These calculated values have been blurred a little, so none is exact.

Approximate r2SCAN+rVV10 with HSE06 band edges | L-Mg₂NF(001) covered by cubic SrZrO₃(100) | band offset CBM(SrZrO₃) − CBM(Mg₂NF) | 0.96 eV
The value we adopt for the approximate DFT-HSE06 segregation energy from bulk GaAs of Al₀.₂₅Ga₀.₇₅As on (001) GaAs with P substitution for As at the interface (areal density 1.56 × 10¹⁴ cm⁻²) is about -0.05 eV.
The approximate DFT-HSE06 number for the energy of the highest saddle point for an impurity jump of vacancy-assisted diffusion of substitutional W on Hf sites in HfO₂ (P2₁/c, #14, monoclinic, 2- charge state) (remark: The r2SCAN search in the smaller supercell gave a path whose top lies 0.2 eV above this path's highest saddle in that same cell) is about 3.4 eV.
As for vacancy-assisted diffusion of substitutional Cr on Ag sites in Ag (Fm3̄m, #225, fcc), the activation energy of diffusion with approximate DFT-r2SCAN comes out at about 1.3 eV.
Entry for an O–B defect pair (Oᵢ–B(C)) in 4H-CSi (P6₃mc, #186): approximate DFT-HSE06 E_bind (energy cost of separating the pair) for neutral defects = about 1.75 eV.
For a N–S defect pair (Nᵢ–S(N)) in wurtzite AlN (P6₃mc, #186), approximate PBE0 gives the (+/0) defect level above the top of the valence band as 2.07 eV.
Next is B on C's site next to Be on Si's site in 4H-SiC (P63mc) (remark: B_C–Be_Si(+3) can rearrange into a lower defect; B_C–Be_Si(+2) can rearrange into a lower defect; B_C–Be_Si(+2) has rearranged away from the named sites; B_C–Be_Si can rearrange into a lower defect), where approximate DFT-HSE06 puts the (3+/2+) defect level below the bottom of the conduction band at 3.12 eV.
For vacancy-assisted diffusion of substitutional Zn on Pt sites in Pt (Fm3̄m, #225, fcc), the approximate DFT-r2SCAN energy of vacancy formation is about 0.6 eV.
In the case of the Pt host with Te solute at T = 450 K, the minimum segregation energy from approximate DFT-r2SCAN is -0.93 eV.
The approximate DFT-r2SCAN functional places the minimum segregation energy for the Al host with P solute at T = 800 K at about -0.40 eV.
For Hf on Si's site next to Zr on Si's site in alpha-quartz SiO2 (P3221), the approximate PBE0 E_bind (energy cost of separating the pair) for (Hf(Si)-Zr(Si))× formed from Hf(Si)× + Zr(Si)× is about -0.44 eV.
Modelling In₀.₅Al₀.₅As on (001) In₀.₅Ga₀.₅As with C substitution for As at the interface (areal density 1.44 × 10¹⁴ cm⁻²) with approximate DFT-r2SCAN, one finds that the partitioning energy (bulk In₀.₅Al₀.₅As minus bulk In₀.₅Ga₀.₅As) is -0.1 eV.
The approximate r2SCAN+rVV10 with HSE06 band edges result for the band offset CBM(Sr₂Ge) − CBM(AlGaAs₂) of Pnma Sr2Ge(001) on P-4m2 AlGaAs2(001) [zincblende (100)] is -0.7 eV.
For reference, the approximate r2SCAN+rVV10 with HSE06 band edges band offset CBM(Si₃N₄) − CBM(Bi₂Al₄O₉) for mullite-type Bi₂Al₄O₉(010) covered by hexagonal Si₃N₄(101̄0) is about 3.27 eV.
For HfSn on Ge(001) (remark: this method failed its lab check), the φBn expected from approximate r2SCAN with HSE06 band edges is 0.60 eV.
In the case of Al on Zr's site next to N on O's site in HfZrO4 (Pc, an ordered alloy), the E(d = 4.09 Å) − E(nearest pair) for q = -2 (lowest found) from approximate DFT-r2SCAN is about -0.09 eV.
